Surrogate-model predictions

We ran ML-r2SCAN+rVV10 on an orthorhombic Nb3B4(001)/cubic RuSi(110) junction (remark: this method failed a lab check: work of separation) and found that its work of separation per unit area is 4.52 J/m2.